Surrogate-model predictions

Pm-3m HoTl(110) on Fm-3m PbSe(100) was studied in surrogate r²SCAN+rVV10 (remark: this method failed a lab check: work of separation), where its work of separation W_sep equals 1.19 J m-2.

niobium digermanide (0001) on a rubidium oxide (111) substrate was studied in surrogate r²SCAN+rVV10 (remark: this method failed a lab check: work of separation), where its work of separation W_sep equals 0.53 J m-2.

cobalt aluminide (110) on a palladium(100) substrate was studied in surrogate r²SCAN+rVV10, where its work of separation W_sep equals 4.46 J m-2.

CuAu(101)/N-terminated molybdenum mononitride (11−20) was studied in surrogate r²SCAN+rVV10 (remark: this method has passed no lab check, and failed one on pairs that react), where its work of separation W_sep equals 1.56 J m-2.

Within surrogate r²SCAN+rVV10, aluminum(100) on a silicon diselenide (110) substrate (remark: this method failed a lab check: work of separation) is found to have a work of separation W_sep of 0.26 J m-2.

hafnium disilicide (001) on a HfMo2(100) substrate was studied in surrogate r²SCAN+rVV10, where its work of separation W_sep equals 4.01 J m-2.

Within surrogate r²SCAN+rVV10, niobium disilicide (10-11) on an iron(110) substrate is found to have a work of separation W_sep of 4.21 J m-2.

body-centered cubic tungsten(111) on a holmium(10-10) substrate was studied in surrogate r²SCAN+rVV10, where its work of separation W_sep equals 3.86 J m-2.

Na(110) on Si-ended Mo3Si(110) (A15 structure) was studied in surrogate r²SCAN+rVV10 (remark: this method has passed no lab check, and failed one on pairs that react), where its work of separation W_sep equals 1.45 J m-2.

Within surrogate r²SCAN+rVV10, P63/mmc Tb(0001) on R-3m RbLaO2(0001) (remark: this method failed a lab check: work of separation) is found to have a work of separation W_sep of 0.13 J m-2.

Pd16S7(110) on a TiRu(100) substrate was studied in surrogate r²SCAN+rVV10, where its work of separation W_sep equals 4.62 J m-2.

titanium nitride (100) on a hexagonal yttrium disilicide (10-10) substrate was studied in surrogate r²SCAN+rVV10, where its work of separation W_sep equals 1.21 J m-2.

Within surrogate r²SCAN+rVV10, P4/mmm TiAlN2(001) [rock salt (100)] on Fm-3m Fe3Si(111) is found to have a work of separation W_sep of 3.56 J m-2.

Within surrogate r²SCAN+rVV10, copper(100) on a gallium phosphide (110) substrate (remark: this method failed a lab check: work of separation) is found to have a work of separation W_sep of 1.82 J m-2.

Within surrogate r²SCAN+rVV10, lithium(110) on a SrSi6N8(110) substrate (remark: this method failed a lab check: work of separation) is found to have a work of separation W_sep of 2.8 J m-2.

tantalum nitride (11-20) [P-6m2] on a lutetium niobate (110) substrate was studied in surrogate r²SCAN+rVV10 (remark: this method failed a lab check: work of separation), where its work of separation W_sep equals 1.94 J m-2.

Within surrogate r²SCAN+rVV10, V3B4(001) on a tantalum monoboride (001) substrate is found to have a work of separation W_sep of 5.53 J m-2.

Within surrogate r²SCAN+rVV10, SrAs(10-10) on a CaGa2As2(10-14) substrate is found to have a work of separation W_sep of 0.96 J m-2.

Pm-3m HfRu(111) on R-3m RbHoS2(10-14) was studied in surrogate r²SCAN+rVV10 (remark: this method failed a lab check: work of separation), where its work of separation W_sep equals 1.66 J m-2.

Within surrogate r²SCAN+rVV10, Cmcm SrSn(111) on Pm-3m MgAu(110) is found to have a work of separation W_sep of 1.28 J m-2.

Within surrogate r²SCAN+rVV10, P42/mnm IrO2(100) on P21/c LaTaO4(001) (remark: this method failed a lab check: work of separation) is found to have a work of separation W_sep of 1.59 J m-2.

Within surrogate r²SCAN+rVV10, LaMg(110) on an iron monoboride (001) substrate is found to have a work of separation W_sep of 2.69 J m-2.

SrGa4(112) on a hexagonal yttrium disilicide (10-10) substrate was studied in surrogate r²SCAN+rVV10, where its work of separation W_sep equals 1.47 J m-2.

Within surrogate r²SCAN+rVV10, P63/mmc Sm(0001) on C2/m Sc2Si2O7(010) (remark: this method failed a lab check: work of separation) is found to have a work of separation W_sep of 1.58 J m-2.